Estimated by a model fitted to DFT

Calculations on Ru_int in the +4 charge state in Al2O3 (θ-phase) with surrogate r2SCAN yield a rate-limiting migration barrier of 1.97 eV. Calculations on Cr in interstitial configuration in charge state 0 in ZrO2 (P42/nmc) (tetragonal) with ML-predicted r2SCAN yield an energy barrier for diffusion (excluding formation) of 1.87 eV. Calculations on Mg(C) diffusing via V(C) [-4] in 4H-SiC with ML-predicted r2SCAN yield a migration barrier of 4.01 eV.